Throughout this document, values are a machine-learned model's estimates of what the named functional would produce, not calculations or measurements. Some random noise has been added.

For the Cu_{i}-Li_{Ge} complex in diamond-cubic Ge, the association energy for neutral pair from neutral constituents (energy released on pairing) expected from ML-HSE06 is 1.68 eV.
[ML-HSE06] The trapping energy (energy released when the neutral cluster binds one more neutral interstitial) for S at an interstitial site bound to a vacancy decorated with four Ga on adjacent substitutional sites in α-germanium is about 5.5 eV.
Using ML-HSE06, we find that the binding energy E_b (positive if bound) for neutral defects for Al on Si's site next to Sb on Si's site in zinc-blende SiGe (F-43m, an ordered alloy) is about 1.5 eV.
For the association energy (energy cost of separating the pair) for neutral pair from neutral constituents for Zr on Ge's site next to interstitial Zn in diamond-cubic Ge (Fd-3m), the ML-HSE06 value is 2.9 eV.
The ML-HSE06 functional places the complex binding energy (positive = bound) for neutral defects for the hafnium–zinc complex (Hf_Si–Zn_Si) in zinc-blende SiGe (F-43m, chemically ordered alloy) at 0.6 eV.
We consider the Cu_{Ge}–Ni_{i} pair in α-Ge, for which the ML-HSE06 pairing energy for neutral defects (positive if bound) is 1.47 eV.
The binding energy (energy released on pairing) for neutral pair from neutral constituents that ML-HSE06 assigns to the Fe-Ti pair (Fe_i–Ti_Si) in Si (silicon) is about 1.8 eV.
Using ML-HSE06, we find that the binding energy (positive if they attract) (between neutral defects) for a zirconium–oxygen defect pair (Zr<sub>i</sub>–O<sub>i</sub>) in diamond cubic Si (Fd-3m) is 0.6 eV.
ML-HSE06 complex binding energy (positive = bound) for neutral defects for the Sb–Mn complex (Sb$_\text{Ge}$–Mn$_\text{Si}$) in zincblende SiGe (modeled as an ordered alloy): about 1.7 eV.
Estimated binding energy of the complex (positive if bound) for neutral pair from neutral constituents for a Zn_Ge-O_Ge pair in zincblende SiGe (long-range-ordered alloy) (ML-HSE06): 1.1 eV.
With exchange and correlation described by ML-HSE06, the interstitial-to-cluster binding energy for a single P2V defect in diamond-cubic Ge (Fd-3m) with an interstitial Co atom attached (remark: all defects neutral) is about 4.0 eV.
If you need the interstitial binding energy (relative to the existing neutral cluster and a distant neutral interstitial, positive if bound) for the Zr_i defect held at the vacancy-centred SV cluster in α-germanium, ML-HSE06 gives about 3.3 eV.
For the binding energy (positive if they attract) (between neutral defects) of Zr on a lattice site next to Ta on a lattice site in Si, ML-HSE06 yields about 2.8 eV.
We report the ML-HSE06 binding energy (positive if they attract) (between neutral defects) for a tungsten interstitial defect complexed with a substitutional tantalum atom in silicon as about 1.41 eV.
The ML-HSE06 functional places the interstitial binding energy (relative to the existing neutral cluster and a distant neutral interstitial, positive if bound) for the complex formed when Pd at an interstitial site joins the InV cluster in Si at 3.1 eV.
Within the ML-HSE06 approximation, the incremental binding energy (separate cluster and interstitial minus the combined complex, all neutral) for the defect in Ge made by adding a single Cr interstitial to a monovacancy with one N substituted in its first shell takes the value 4.5 eV.
ML-HSE06 | the dopant-decorated vacancy Mg2P2V in diamond-cubic Ge | overall cluster binding energy (all species neutral, positive when more stable than the fully separated parts) | 5.2 eV
